Values estimated by a neural network for real and hypothetical materials (not simulated directly)

We ran ML-r2SCAN on Ca₂GeO₈SiSr₂ [I4/mmm] and found that its compression modulus is 148 GPa. When a (011̄2)-oriented Bi₆CaO₁₈SnSr₆ surface [R3̄] is calculated with ML-r2SCAN, the E_surf is 0.58 J m⁻².